# A fitted model's guesses for materials that may not exist (not simulated directly)

## ThCo2B2(001) slab (No. 139)
ML-r2SCAN meta-GGA results
work function: 2.3 eV

## PtB(210) slab (No. 198)
ML-DFT (PBEsol) results
work function: 5.2 eV

## cubic Laves phase NaAu2(110) slab
ML-r2SCAN meta-GGA results
work function: 4.0 eV

## W3C2 (P-3m1), (10-12) surface
ML-r2SCAN meta-GGA results
work function: 4.4 eV